Approximate values from a learned model for materials that may not exist.

CdCr on a-HfO2 / ML-r²SCAN (remark: a learned potential made the glass; this method failed a lab check) / Φm,eff 3.77 eV
MoNiIr [P21/m] / ML-r²SCAN / shear modulus of elasticity 127 GPa
crystalline Hf3VN4 on a-HfO2, with 2 interfacial O atoms per nm² / ML-r²SCAN (remark: a learned potential made the glass) / unrelaxed interfacial separation energy per unit area 4.37 J m-2
In0.125Ga0.875As0.1875P0.8125/InAs heterojunction on a (110) GaSb substrate / ML-HSE06+SOC (remark: this method failed a lab check) / hole barrier from In0.125Ga0.875As0.1875P0.8125 into InAs 0.10 eV
BaPIrF11 [C2, no. 5] / ML-r²SCAN (remark: without LO-TO splitting) / top zone-centre optical mode 873 cm-1
BiUS4 [P-1] / ML-r2SCAN+rVV10 / direction-averaged phonon thermal conductivity of the isotopically pure crystal at 300 K from the Boltzmann transport equation with r2SCAN 2.02 W/m-K
GeAsSe glass (atomic ratio Ge:As:Se = 14:19:67) / ML-r2SCAN+rVV10 (remark: a learned potential made the glass) / formation energy per atom -0.10 eV per atom
β-AlxIn1−xGaO3 (x = 0.5)/β-Al0.5In0.25Ga1.25O3 heterojunction on a (−201) β-Ga2O3 substrate / an ML model of a dielectric-dependent hybrid+SOC (remark: this method failed a lab check) / hole barrier from β-Al0.5In0.5GaO3 into β-Al0.5In0.25Ga1.25O3 0.25 eV
monolayer MoSSe (Se side down) on Sb(0001) / ML-r2SCAN+rVV10 / unrelaxed separation energy per unit area 0.24 J m-2
SnS [Pnma], P on S's site, in the growth that favours it most / ML-r2SCAN+rVV10 with HSE06 band edges (remark: further charges may be stable) / midgap formation energy 0.43 eV
1L-ZrS2/RhTe2 / ML-r2SCAN+rVV10 with HSE06 band edges (remark: this method failed a lab check) / n-type SBH 0.31 eV
ScAg on AlAs(110) / ML-r²SCAN / interface energy -0.41 J m-2